Surrogate-model predictions

ML-HSE06 predicts that a defect pair of a Ni atom occupying a C lattice site and an Al atom occupying a Si lattice site in 4H-SiC has a binding energy of the complex (positive means attraction) for (Al_Si-Ni_C) (q = +1) formed from Al_Si (q = -1) + Ni_C (q = +2) of 1.5 eV.
surrogate HSE06 predicts that a defect pair of a Ge self-interstitial and a vacancy on the O sublattice in α-quartz GeO2 (P3121) has a binding energy of the complex (positive means attraction) for n-type limit, EF = Ec of 1.67 eV.
ML-predicted HSE06 gives Mg on Sn's site next to N on O's site in α-SnO (P4/nmm) a binding energy of the complex (positive means attraction) for (Mg_Sn-N_O) (q = -1) formed from Mg_Sn (q = 0) + N_O (q = -1) of 0.11 eV.
surrogate HSE06 predicts that a defect pair of a vanadium interstitial and a Sb substitutional in diamond cubic Si has a binding energy of the complex (positive means attraction) for (Sb_Si-vanadium_i) (q = +1) formed from Sb_Si (q = +1) + vanadium_i (q = 0) of 0.15 eV.
ML-predicted HSE06 gives Hf on Al's site next to Mo on Al's site in α-Al2O3 (R-3c) (remark: shallow levels aren't counted) a trap depth Ec − Et (+4/+3) of 7 eV.
estimated HSE06 predicts that a defect pair of a Zn atom occupying an In lattice site and a Nb atom occupying an In lattice site in ZB InP has a binding energy of the complex (positive means attraction) for EF = Ev + Eg/2 of 0.59 eV.
ML-predicted r2SCAN predicts that Ca migration by the vacancy mechanism in AlAs (F-43m) (zinc-blende, on Al's site, paired with a vacancy of Al, charge -4) has a migration barrier of 2.14 eV.
ML-estimated r2SCAN gives interstitial Re diffusion in MgO (Fm-3m) (rock-salt, +2 charge state) a migration barrier of 1.37 eV.
estimated HSE06 predicts that a defect pair of a C interstitial and a Sb atom occupying an Al lattice site in wurtzite AlN (remark: shallow levels aren't counted) has a trap level Et − Ev (+2/+1) of 2.25 eV.
ML-predicted HSE06 gives vacancy-assisted diffusion of substitutional Zr on B sites in BAs (F-43m) (zinc-blende, -2 charge state) a migration barrier of 4.02 eV.
surrogate HSE06 predicts that interstitial Bi diffusion in HfZrO4 (Pc) (ordered ferroelectric, -1 charge state) has a migration barrier of 0.97 eV.
estimated r2SCAN gives interstitial As diffusion in ZrSiO4 (I41/amd) (zircon-type, +1 charge state) a migration barrier of 0.66 eV.